Estimated by a model fitted to DFT

tetragonal TiAl(101) on top of cubic Mg2Si(111) by surrogate r2SCAN+rVV10 (remark: this method failed a lab check: work of separation) → interfacial work of separation 1.5 J/m2
Pm-3m RuAl(100) on Pnma Ru2Si(010) by surrogate r2SCAN+rVV10 → interfacial work of separation 5.2 J/m2
cubic PtSn2(110) on top of tetragonal In(110) by surrogate r2SCAN+rVV10 → interfacial work of separation 1.2 J/m2
cubic ScPtSb(100) on top of cubic YNiSb(100) by surrogate r2SCAN+rVV10 → interfacial work of separation 2.3 J/m2